Learned estimates of DFT results for possibly hypothetical materials

## hafnium titanium aluminum oxide glass (Hf<sub>0.69</sub>Ti<sub>0.21</sub>Al<sub>0.1</sub>O<sub>1.95</sub>)
ML-r²SCAN with HSE06's shift results
remark: a learned potential made the glass; this method failed a lab check
estimated band gap energy by the Tauc method: 4.32 eV

## Cmc2<sub>1</sub> Ca<sub>3</sub>Ti<sub>2</sub>O<sub>7</sub>(100) on an I4/mmm Ca<sub>4</sub>P<sub>2</sub>O(110) substrate
ML-r²SCAN+rVV10 results
remark: this method failed a lab check
work of separation: 1.03 J m-2

## La<sub>2</sub>Hf<sub>9</sub>Al<sub>2</sub>Ga<sub>13</sub>Cu<sub>5</sub> (P6<sub>3</sub>/mmc)
ML-r2SCAN results
ΔH<sub>f</sub>: -0.54 eV per atom

## SrTi0.25Ge0.75O3/AgNbO3 on SrHf0.5Ti0.5O3(001)
an ML model of a dielectric-dependent hybrid + SOC results
remark: this method failed a lab check
barrier height for holes going from the first layer to the second layer: -0.58 eV